Estimates for ideal, clean interfaces

At the ML-estimated r2SCAN+rVV10 level, the ZrSi (111)/Pb (111) interface (remark: this method has passed no lab check, and failed one on pairs that react) shows an interfacial work of separation of 1.41 J/m².

At the ML-estimated r2SCAN+rVV10 level, Ta (100)/TmIn3 (100) shows an interfacial work of separation of 3.37 J/m².

At the ML-estimated r2SCAN+rVV10 level, Pd5B2 (100)/CoGe (100) shows an interfacial work of separation of 3.05 J/m².

According to ML-estimated r2SCAN+rVV10, ZrRu (100)/SrTl (110) has an interfacial work of separation of 2.69 J/m².

At the ML-estimated r2SCAN+rVV10 level, Ni3P (110)/AgI (100) (remark: this method failed a lab check: work of separation) shows an interfacial work of separation of 0.89 J/m².

According to ML-estimated r2SCAN+rVV10, OsAs2 (010)/CaS (100) has an interfacial work of separation of 0.4 J/m².

According to ML-estimated r2SCAN+rVV10, Pnma TiSi(001) on I4/mcm CuAl2(211) has an interfacial work of separation of 2.74 J/m².

At the ML-estimated r2SCAN+rVV10 level, Pm-3m HoRh(110) on P4/mmm CoPt(001) shows an interfacial work of separation of 3.98 J/m².